{"formula": "amorphous AlSiPOx (Al:Si:P = 47:34:19)", "xc": "ML-r2SCAN with HSE06's shift", "remark": "a learned potential made the glass; this method failed a lab check", "estimated optical gap E_opt from Tauc extrapolation [eV]": 6.72}
{"formula": "amorphous B60Si23Al17 oxide", "xc": "ML-r2SCAN with HSE06's shift", "remark": "a learned potential made the glass; this method failed a lab check", "estimated optical gap E_opt from Tauc extrapolation [eV]": 7.52}
{"formula": "amorphous Hf-Al-Zr-O-N (cation ratio Hf:Al:Zr = 70:18:12, N/(N+O) = 0.31)", "xc": "ML-r2SCAN with HSE06's shift", "remark": "a learned potential made the glass; this method failed a lab check", "estimated optical gap E_opt from Tauc extrapolation [eV]": 3.65}
{"formula": "amorphous LuAlHfOx (Lu:Al:Hf = 52:26:22)", "xc": "ML-r2SCAN with HSE06's shift", "remark": "a learned potential made the glass; this method failed a lab check", "estimated optical gap E_opt from Tauc extrapolation [eV]": 5.51}